TlPu2F6 (I4/mmm) was studied in ML-r2SCAN+U, where its formation energy equals -3.61 eV/atom.
An oxygen vacancy in 1:2 ordered perovskite barium magnesium niobate was studied in ML-DD-RSH-CAM (remark: further charges may be stable), where its E(+/0) - E_VBM equals 4.81 eV.
La2Ni3/AlGaN2(10-10) was studied in ML-r2SCAN with HSE06 band edges (remark: this method failed a lab check), where its electron barrier height equals 1.94 eV.
the In0.25Al0.3125Ga0.4375As/AlAs1−xSbx (x = 0.375) interface (substrate: InP(001)) was studied in ML-HSE06 + spin-orbit coupling (remark: this method failed a lab check), where its ΔEv (In0.25Al0.3125Ga0.4375As relative to AlAs0.625Sb0.375) equals 0.01 eV.
Within an ML model of a dielectric-dependent hybrid + spin-orbit coupling, the LaxY1−xLuO3 (x = 0.5)/KTaO3 interface (substrate: SrTiO3(001)) (remark: this method failed a lab check) is found to have a ΔEv (La0.5Y0.5LuO3 relative to KTaO3) of 0.68 eV.
Within ML-r2SCAN+rVV10, amorphous germanium-arsenic-selenium-sulfur (37 at.% Ge, 37 at.% As, 7 at.% Se and 19 at.% S) (remark: a learned potential made the glass) is found to have a Young's modulus (Y) of 38.2 GPa.
the rhombohedral LaAlO3(01-12)/orthorhombic Zn2SnO4(001) [spinel (100)] interface was studied in ML-r2SCAN+rVV10 (remark: this method failed a lab check), where its work of separation (WoS) equals 2.02 J/m2.
Y24Al7IrO48 (P1) was studied in ML-DFT (r2SCAN) (remark: without LO-TO splitting), where its highest optical phonon frequency at Γ equals 770 cm⁻¹.
Within ML-DFT (r2SCAN), Li6Si4Sn2Se9 (P1, no. 1) is found to have a valence-band hole effective mass of 0.80 mₑ.
Within ML-DFT (r2SCAN), the (001) surface of MgIn4Te7 (P21) is found to have a VBM depth below vacuum of 5.56 eV.
Within ML-r2SCAN+rVV10 with HSE06 band edges, Te vacancy in TeSe5 (C2) (remark: further charges may be stable) is found to have an E(+/0) - E_VBM of 0.25 eV.
AgH2V3O9 (P-1, no. 2) was studied in ML-DFT (r2SCAN), where its valence-band hole effective mass equals 7.8 mₑ.
The H–C antisite pair in C14H12O4S8 (P-1, no. 2) (charge: 0) was studied in ML-DFT (r2SCAN), where its defect formation energy E_form of a closely spaced antisite pair equals 0.94 eV.
Within ML-DFT (PBEsol), Sr14Cr5Ni7O37 (Pmmn, no. 59) is found to have a bulk resistivity at room temperature of 88 μΩ-cm.
Within ML-DFT (r2SCAN), YScIr (P21/m) is found to have a bulk resistivity at room temperature of 101 μΩ-cm.
Hf2OFe3 (P-3m1, no. 164) was studied in ML-DFT (r2SCAN), where its formation energy equals -0.77 eV/atom.